Surrogate-model predictions

Task: estimate the surrogate HSE06 result for a complex of an In atom occupying a C site and an extra, interstitial Cr atom in diamond.
Answer: equilibrium binding energy at mid-gap 2.58 eV

Q: What does ML-HSE06 give for Ba replacing a Hf atom next to a Mn atom at an interstitial site in monoclinic HfO2 (space group P21/c)?
A: The fixed-charge binding energy for Ba_Hf(0) + Mn_i(+4) → Ba_Hf–Mn_i(+4) is 0.62 eV.

Q: What does surrogate HSE06 give for N in place of one O atom beside Ca replacing an In atom in bixbyite In2O3?
A: The binding energy (positive if they attract) (Ca_In(-1) + N_O(+4) → Ca_In–N_O(+3)) is 1.99 eV.

Task: estimate the estimated HSE06 result for a complex of a S atom occupying an O site and a H atom at an interstitial site in α-Al2O3 (space group R-3c).
Answer: binding energy (positive if they attract) (S_O(0) + H_i(+1) → S_O–H_i(+1)) 0.7 eV

Task: estimate the estimated HSE06 result for substitutional Sr on the Ga site as a nearest neighbour of C at a site normally held by Ga in wurtzite GaN.
Answer: binding energy (positive if they attract) (Fermi level at the valence band's top) 1.22 eV

Task: estimate the ML-HSE06 result for a nearest-neighbor pair of a Li atom at an interstitial site and Mn in place of one Al atom in wurtzite AlN.
Answer: energy lowering upon pairing, Mn_Al(-1) + Li_i(+1) + e⁻ → Mn_Al–Li_i(-1) 0.97 eV

Q: What does surrogate HSE06 give for the Y_La-Zn_La complex in hexagonal La2O3 (space group P-3m1)?
A: The binding energy (positive if they attract) (Y_La(0) + Zn_La(0) → Y_La–Zn_La(0)) is 0.15 eV.

Task: estimate the surrogate HSE06 result for Ta replacing a Zn atom beside Al on the Zn site in zinc-blende ZnSe (space group F-43m).
Answer: binding energy of the complex formed via Al_Zn(+1) + Ta_Zn(+1) → Al_Zn–Ta_Zn(+2) -0.23 eV

Q: What does surrogate HSE06 give for Mg substituting for Zr beside a K_Hf substitution in HfZrO4 (space group Pc) (an ordered alloy)?
A: The complex binding energy, K_Hf(-1) + Mg_Zr(-2) → K_Hf–Mg_Zr(-3) is 0.65 eV.

Task: estimate the ML-predicted HSE06 result for an extra H atom between lattice sites as a nearest neighbour of a single Li interstitial in zinc-blende GaAs.
Answer: binding energy (positive if they attract) (H_i(+1) + Li_i(+1) → H_i–Li_i(+2)) -0.23 eV

Task: estimate the ML-estimated HSE06 result for Be on W's site next to Ti on W's site in tungstenite (WS2) (space group P63/mmc).
Answer: pair binding energy (Be_W(-1) + Ti_W(-1) → Be_W–Ti_W(-2)) 0.19 eV

Task: estimate the ML-predicted HSE06 result for one Ta atom in place of a host Ge atom directly beside C occupying one Ge site in quartz-type GeO2.
Answer: binding energy with the Fermi level at the host's own trapped hole's level -0.06 eV